ML-DFT-r2SCAN gives Ag1 In11 Sn1 (C2/m, #12) an interband ε2 (0.75 eV) of 120.